# Neural-network predictions

Within an ML model of a dielectric-dependent hybrid + spin-orbit coupling, an YxBi1−xInO3 (x = 0.5)/BaxSr1−xTiO3 (x = 0.5) heterostructure, pseudomorphic on Na0.5Ag0.5SbO3(001) (remark: this method failed a lab check) is found to have a CBO (Ba0.5Sr0.5TiO3 relative to Y0.5Bi0.5InO3) of -1.6 eV.
Within ML-r²SCAN with HSE06 band edges, a samarium dopant on a scandium site in brownmillerite GaScSr₂O₅ (growth conditions most conducive to defect formation) (remark: further charges may be stable) is found to have a defect formation enthalpy with the Fermi energy at midgap of 0.9 eV.